Surrogate-model predictions for materials that may not exist (not first-principles results)

ML-DFT-r2SCAN predicts that SrZnSn5 (C2/m) has an interband ε2 (1 eV) of 49.2.
ML-DFT-r2SCAN gives La2Pd3Sb (Pmm2) an interband ε2 (1 eV) of 25.2.